Values estimated by a neural network for real and hypothetical materials (not simulated directly):

We ran ML-r2SCAN on the (110) face of K₆NiGa₄S₁₀ [Pmn2₁, #31] and found that its surface energy is 0.28 J/m2.
When KI(100)/ZnO(112̄0), coincidence cell 3 is calculated with ML-r2SCAN+rVV10 (remark: this method failed a lab check), the work of separation is 0.52 J/m².
When a substitutional Dy impurity at the Hf site in hafnium titanate (HfTiO₄) [P2/c, #13] is calculated with ML-r2SCAN with HSE06 band edges (remark: further charges may be stable; 4f levels left out), the transition level above valence band (0/-1) is 0.69 eV.
We ran ML-r2SCAN on non-crystalline SiAlOxNy (Si:Al = 56:44, O:N = 64:36) (remark: a learned potential made the glass) and found that its formation energy is -2.25 eV/atom.
When Mg30CrVO32 [P4/mmm] is calculated with ML-HSE06, the estimated band gap is 2.66 eV.
When cadmium bromide (CdBr₂) [I4₁/acd, #142] (at 300 K) is calculated with ML-r2SCAN+rVV10, the isotopically pure lattice thermal conductivity is 0.70 W/(m K).
We ran ML-PBEsol on Ga₂NiGe₂Mo₄Ir [P4/mbm, #127] and found that its energy of formation is -0.16 eV/atom.
When the IrW/amorphous Al₂O₃ interface is calculated with ML-r2SCAN (remark: a learned potential made the glass), the unrelaxed work of separation is 2.32 J/m².
When Ru₁₅InSi₂₄ [P3m1, #156] is calculated with ML-r2SCAN, the energy of formation is -0.50 eV/atom.
We ran ML-r2SCAN+U on Ba₂Mn₂CrS₇O₂₅ [P6̄c2, #188] and found that its hole mass is 25.6 m_e.
When a Te self-interstitial in SrZn₃Te₄ [P4̄3m, #215] (in the growth that favours it most) is calculated with ML-r2SCAN+rVV10 with HSE06 band edges (remark: further charges may be stable), the formation energy with Fermi level in mid gap is 1.10 eV.
We ran ML-r2SCAN+rVV10 on Al(111)/ZrO₂(111) (baddeleyite type) (remark: this method failed a lab check) and found that its work of separation is 1.03 J/m².